Surrogate-model predictions

formula & space group & system & theory & remark & result \\
\hline
rutile SnO2 & P42/mnm & In on Sn's site next to Mg on Sn's site & ML-predicted HSE06 & - & complex binding energy ((In_Sn-Mg_Sn)^0 formed from In_Sn^0 + Mg_Sn^0, > 0 is attractive) 1.04 eV \\
diamond cubic Si & Fd-3m & vacancy of Si next to interstitial Co & ML-predicted HSE06 & - & complex binding energy (Fermi energy at mid-gap, > 0 is attractive) 1.59 eV \\
gallium(III) nitride & P6_3mc & diffusion of interstitial sulfur, wurtzite, charge state -2 & ML-predicted r2SCAN & - & migration barrier 1.33 eV \\
monoclinic hafnium dioxide & - & Ca_Hf-Co_i associate & ML-estimated HSE06 & - & complex binding energy ((Ca_Hf-Co_i)^- formed from Ca_Hf^2- + Co_i^+, > 0 is attractive) 0.87 eV \\
carbon & Fd-3m & Al_C-Cu_i associate & estimated HSE06 & - & complex binding energy (Fermi energy at the valence band edge, > 0 is attractive) 1.13 eV \\
zinc-blende gallium(III) arsenide & F-43m & Si_Ga-O_i associate & surrogate HSE06 & - & complex binding energy (neutral defects, > 0 is attractive) 0.32 eV \\
4H-silicon carbide & - & Au_Si-Sr_Si associate & ML-HSE06 & - & complex binding energy ((Au_Si-Sr_Si)^0 formed from Au_Si^0 + Sr_Si^0, > 0 is attractive) 0.98 eV \\
zinc-blende boron nitride & - & C_B-F_N associate & ML-estimated HSE06 & - & complex binding energy ((C_B-F_N)^3+ formed from C_B^+ + F_N^2+, > 0 is attractive) -1.74 eV \\
alpha-quartz silicon dioxide & - & Ga_Si-Sb_Si associate & ML-estimated HSE06 & shallow levels aren't counted & (2-/0) thermodynamic transition level above the valence band edge 5.7 eV \\
anatase TiO2 & I41/amd & As on O's site next to La on Ti's site & ML-HSE06 & - & complex binding energy (Fermi level at the host's own trapped hole's level, > 0 is attractive) 0.05 eV \\
monoclinic ZrO2 & P21/c & S on O's site next to Sn on Zr's site & estimated HSE06 & - & complex binding energy ((S_O-Sn_Zr)^0 formed from S_O^0 + Sn_Zr^0, > 0 is attractive) 0.64 eV \\
zinc(II) sulfide & F-43m & antimony–vacancy pair moving on the zinc sublattice, zinc-blende, charge state +1 & surrogate r2SCAN & - & migration barrier 1.86 eV \\
wurtzite aluminum nitride & - & Mg_Al-Sc_Al associate & ML-predicted HSE06 & - & complex binding energy (Fermi energy at the conduction band edge, > 0 is attractive) 0 eV \\
α-quartz GeO2 & P3121 & Mg on Ge's site next to interstitial F & ML-predicted HSE06 & - & complex binding energy ((Mg_Ge-F_i)^+ formed from Mg_Ge^0 + F_i^+, > 0 is attractive) 1.79 eV \\
alpha-Al2O3 & R-3c & Si on O's site next to interstitial Ni & ML-HSE06 & - & complex binding energy (Fermi energy at the valence band edge, > 0 is attractive) -4.04 eV \\
silicon nitride & P6_3/m & diffusion of interstitial palladium, β-phase, charge state +1 & ML-predicted r2SCAN & - & migration barrier 0.26 eV \\